| Compound | Space group | Functional | Result |
|---|---|---|---|
| monoclinic SnBe$_{4}$MgSrTe$_{7}$ | Cm | ML-r2SCAN+rVV10 shifted to the HSE06 gap | photon energy at which the direct absorption coefficient reaches 10 μm⁻¹ 2.51 eV |
| monoclinic Li$_{4}$SeO$_{5}$ | C2/c | ML-r²SCAN | cohesive energy per atom 4.04 eV/atom |